Crystal & Functional & Remark & VBO (first layer − the second layer) [eV] \\
\hline
In0.375Al0.375Ga0.25As0.6875P0.3125/Al0.5Ga0.5As0.4375Sb0.5625 on In0.25Al0.75As(001) & ML-HSE06+SOC & this method failed a lab check & -0.7 \\
Al0.0625Ga0.9375As–In0.4375Al0.5625As0.375P0.625 heterointerface grown on In0.75Al0.25As(001) & ML-HSE06+SOC & this method failed a lab check & 0.6 \\
AlAs0.875P0.125–Zn0.375Cd0.625Se heterointerface grown on InP(001) & ML-HSE06+SOC & this method failed a lab check & 0.5 \\
Hg0.1875Mg0.8125Te–cadmium telluride heterointerface grown on CdTe(001) & ML-HSE06+SOC & this method failed a lab check & -0.4 \\
In0.25Al0.75N–Al0.5Ga0.5N heterointerface grown on GaN(10−10) & ML-HSE06+SOC & this method failed a lab check & 0.0 \\
AlAs0.3125P0.6875–Al0.0625Ga0.9375As0.8125P0.1875 heterointerface grown on GaAs(001) & ML-HSE06+SOC & this method failed a lab check & -0.7 \\
germanium–Zn0.5625Cd0.4375S0.875Te0.125 heterointerface grown on GaAs(110) & ML-HSE06+SOC & this method failed a lab check & 1.6 \\
In0.0625Al0.0625Ga0.875N–In0.25Al0.5Ga0.25N heterointerface grown on Al0.625Ga0.375N(0001) & ML-HSE06+SOC & this method failed a lab check & 0.1 \\
Cd0.8125Mg0.1875Se0.375Te0.625/MgTe on CdTe(001) & ML-HSE06+SOC & this method failed a lab check & 0.4 \\
Al0.75Ga0.25Sb–In0.25Al0.75As0.5Sb0.5 heterointerface grown on InAs(001) & ML-HSE06+SOC & this method failed a lab check & 0.3 \\
indium phosphide–GaAs0.5Sb0.5 heterointerface grown on InP(110) & ML-HSE06+SOC & this method failed a lab check & -0.8 \\
Hg0.5Cd0.5Te–MgS0.0625Te0.9375 heterointerface grown on CdTe(001) & ML-HSE06+SOC & this method failed a lab check & 0.9 \\
In0.5625Ga0.4375P0.25Sb0.75/Al0.5Ga0.5Sb on GaSb(001) & ML-HSE06+SOC & this method failed a lab check & 0.1 \\
Si0.5625Ge0.4375/Si0.3125Ge0.6875 on ZnS0.125Se0.875(001) & ML-HSE06+SOC & this method failed a lab check & -0.2 \\
Si0.15625Ge0.84375–Si0.71875Ge0.1875Sn0.09375 heterointerface grown on GaAs(001) & ML-HSE06+SOC & this method failed a lab check & 0.3 \\
Zn0.3125Cd0.6875S–GaAs0.8125Sb0.1875 heterointerface grown on GaAs(001) & ML-HSE06+SOC & this method failed a lab check & -1.7 \\